crystal & functional & remark & barrier height ΦBp [eV] \\
\hline
tetragonal TaO2 (100)/trigonal MgI2 (0001) interface & ML-r²SCAN+rVV10 with HSE06 band edges & this method failed a lab check & 2.1 \\